# Values estimated by a neural network for real and hypothetical materials (not first-principles results)

When a-Al33.2La6.3B2.5O48.2N9.9 is calculated with ML-r2SCAN with HSE06's shift (remark: a learned potential made the glass; this method failed a lab check), the estimated Tauc gap energy ET is 5.21 eV. We ran ML-r2SCAN with HSE06 band edges on La4Rh3 in contact with AlGaN2 (0001) (remark: this method failed a lab check) and found that its Ec − EF at the interface is 0.92 eV. When TiN(001) on WSi2(101) (molybdenum disilicide structure) is calculated with ML-r2SCAN+rVV10 (remark: this method failed a lab check), the interfacial cleavage energy is 1.81 J m⁻². When MgTa/a-HfSiO4 is calculated with ML-r²SCAN (remark: a learned potential made the glass), the unrelaxed Wad is 1.40 J m⁻². When Ga5C3As (space group P63mc, no. 186) is calculated with ML-r²SCAN, the ε(0) is 18.4. We ran an ML model of the study of a defect (r2SCAN, against HSE06's band edges) on the point defect N_i in Ba2Y2O5 (space group C2/m, no. 12) (remark: further charges may be stable) and found that its defect formation energy (DFE) with EF at the center of the band gap, under defect-favoring growth conditions is 4.04 eV. We ran ML-HSE on the point defect Te_P in Cu4SiP8 (space group I41/a, no. 88) (remark: further charges may be stable) and found that its (0/−1) charge transition level above the VBM is 1.56 eV. We ran ML-r²SCAN on RhSn2 in contact with diamond (111) and found that its interface energy E_int is 3.82 J m⁻². When the point defect Pb_Tl in CsTlHfF6 (space group P312, no. 149) is calculated with ML-HSE (remark: further charges may be stable), the (+1/0) charge transition level above the VBM is 4.72 eV. When the (1 0 0) surface plane of Ba2ZnAsN (space group P21/m, no. 11) (from the bulk band edges) is calculated with ML-HSE, the ionization energy is 2.19 eV. We ran ML-RPBE on the (1 0 1) surface plane of La5Ce2ZnTcAu4 (space group P4/mmm, no. 123) and found that its H adsorption energy (RPBE) is -0.61 eV. We ran ML-r²SCAN on the (1 1 1) surface plane of Sr9Zn3InPS16 (space group P4mm, no. 99) and found that its surface formation energy is 0.52 J m⁻². We ran ML-r2SCAN on a learned potential's paths on H migration by the vacancy mechanism in La2ScB3H2F20 (space group P1) (charge: 1, path: the easiest) and found that its migration energy is 1.24 eV. We ran ML-r²SCAN on MnMoP2 (space group Pmc21, no. 26) and found that its estimated electronic band gap is 0.00 eV. We ran ML-r²SCAN on PtTe2 on Ga2AsP(001) and found that its interface energy E_int is 0.68 J m⁻². We ran ML-r²SCAN on ScRuRhAl (space group F-43m) and found that its modulus of elasticity in shear is 84 GPa.